Provenance: each value below was estimated by a machine-learned model emulating the named method, and none was calculated or measured. Some random noise has been added.

Surrogate HSE06 pair binding energy (energy of the isolated neutral defects minus that of the neutral pair) for a complex of substitutional Bi on the N site and the Pt interstitial at nearest-neighbour separation in bulk hexagonal BN: 2.0 eV.
The surrogate r2SCAN+rVV10 number for the interfacial work of separation (both surfaces relaxed, impurity retained by the one that binds it more strongly) of Mo(110) bonded to ZrO2(001) (tetragonal zirconia structure) with Mg at 3/4 monolayer coverage in between (remark: this method failed a lab check: a work of adhesion's change between two substrates) is 1.63 J/m².
According to surrogate HSE06, the pair dissociation energy (energy needed to split the neutral pair into isolated neutral defects) for a single H atom replacing O and interstitial Pt in adjacent positions in the β-Ga2O3 lattice equals 4.1 eV.
Result for substitutional Al at the interface of SiGe(001) with an overlayer of HfGe (FeB type) (remark: an idealized interface), surrogate r2SCAN level, segregation energy (final minus initial energy as the dopant leaves the semiconductor interior for the best interface site): -0.65 eV.
The surrogate r2SCAN data give the best-site segregation energy for a single Pt interstitial at the interface between amorphous Y2O3 and Si(001) (remark: an idealized interface; a learned potential made the glass) as -0.89 eV.
We report the surrogate r2SCAN best-site segregation energy for a single Zn atom replacing Si at the interface that SiGe(001) forms with Cr3Si (remark: an idealized interface) as -1.20 eV.
In the case of a single Au interstitial at the junction of Ir2Si (Co2Si type) and Si(110) (remark: an idealized interface), the segregation energy from surrogate r2SCAN is about -2.7 eV.
The surrogate r2SCAN+rVV10 functional places the relaxed work of adhesion for the Sn(100)/ZrO2(210) (polar orthorhombic hafnia structure) stack with 13.8 atoms of B per square nanometre between the layers (remark: this method failed a lab check: a work of adhesion's change between two substrates) at 1.0 J/m2.
For a single Be atom replacing Zn with a single Te atom replacing O as its nearest neighbour in crystalline InGaZnO4, with Ga and Zn ordered in rows, the surrogate HSE06 defect-pair binding energy (all species neutral, positive for attraction) is about 1.4 eV.
The value we adopt for the surrogate r2SCAN+rVV10 relaxed separation work (lower of the values for leaving the impurity on the film or on the substrate) of Nb-ended NbB2(0001) (aluminium diboride structure) covered first with 2.7e14 atoms/cm² of B and then with Cu(111) (remark: this method has passed no lab check, and failed one on pairs that react) is 4.4 J/m².
If surrogate r2SCAN is used for the Au(111)/B-ended TiB2(0001) (aluminium diboride structure) boundary decorated with 1.8 atoms/nm² of B (remark: not checked against measurements), the resulting relaxed film-substrate work of separation is about 1.5 J/m².
The pair stabilization energy (energy saved by combining two neutral defects into a neutral complex) that surrogate HSE06 assigns to a pair of adjacent defects in zircon, ZrSiO4 comprising La on the Zr sublattice and the O_i defect is 0.8 eV.
The surrogate HSE06 result for the binding energy (energy released when two neutral defects form a neutral pair) of a defect pair in AlAs with interstitial Zr next to the Cd-on-Al substitution is 2.6 eV.
The dopant segregation energy (positive if the dopant prefers the semiconductor interior to every interface site) that surrogate r2SCAN assigns to one S atom in an interstitial position at the buried interface of Yb3Si5-covered Ge(001) (remark: an idealized interface) is -1.99 eV.
